crystal	symmetry	theory	predicted minimum direct energy gap [eV]
triclinic Ba<sub>3</sub>As<sub>4</sub>O<sub>12</sub>Br<sub>2</sub>	#2	ML-r²SCAN+rVV10	3.73
LaAgMgTeO6	P21	ML-r2SCAN meta-GGA	2.38
Ca4Sn3Ge3O16	C2/m	ML-r2SCAN meta-GGA	3.42
triclinic MgW<sub>2</sub>O<sub>7</sub>	#1	ML-r2SCAN meta-GGA	2.58
triclinic C<sub>16</sub>H<sub>28</sub>Br<sub>2</sub>O<sub>16</sub>Re<sub>2</sub>	#2	ML-r²SCAN+rVV10	3.21
tetragonal SrGa<sub>4</sub>As<sub>2</sub>S<sub>4</sub>	#122	ML-r²SCAN+rVV10	1.89
rhombohedral Ca<sub>2</sub>Lu<sub>2</sub>O<sub>5</sub>	#166	ML-r²SCAN+rVV10	3.83
monoclinic Sr<sub>2</sub>Ti<sub>2</sub>Zn<sub>3</sub>Si<sub>3</sub>Mo<sub>5</sub>N<sub>20</sub>	#3	ML-r2SCAN meta-GGA	1.70
Ba4SbTe2Br	I4/mmm	ML-r²SCAN+rVV10	1.00
Ge(SO4)2	C2/m	ML-HSE06 hybrid DFT	5.85
monoclinic Cu<sub>4</sub>CrS<sub>3</sub>	#5	ML-HSE06 hybrid DFT	1.19
AgCoInF6	C2/c	ML-r²SCAN+U	2.05
orthorhombic HfZr<sub>2</sub>O<sub>6</sub>	#70	ML-HSE06 hybrid DFT	5.27
triclinic Ge<sub>3</sub>Mo<sub>2</sub>O<sub>9</sub>	#2	ML-PBE0	2.70
orthorhombic PbMn<sub>2</sub>SiSe<sub>4</sub>	#18	ML-r²SCANh	2.23
monoclinic BaMnMoO<sub>12</sub>	#15	ML-DFT-LDA	1.03
monoclinic C<sub>2</sub>H<sub>6</sub>N<sub>4</sub>NaO<sub>4</sub>P	#15	ML-r²SCAN+rVV10	5.56
Hf4Ni3Sn2O15	P21	ML-r²SCAN+U+rVV10	3.60
Bi2GeO4	P-1	ML-r²SCAN+rVV10	1.41
monoclinic Ti<sub>3</sub>V<sub>10</sub>Hg<sub>5</sub>Ge<sub>2</sub>O<sub>40</sub>	#12	ML-r2SCAN meta-GGA	2.42
rhombohedral Cu<sub>4</sub>FeAl<sub>3</sub>O<sub>8</sub>	#166	ML-HSE06 hybrid DFT	2.10
triclinic PaHCl<sub>6</sub>	#2	ML-r²SCAN+rVV10	2.71
orthorhombic KH<sub>2</sub>Br	#59	ML-HSE06 hybrid DFT	6.29
Be8I2O15	P1	ML-HSE06 hybrid DFT	3.64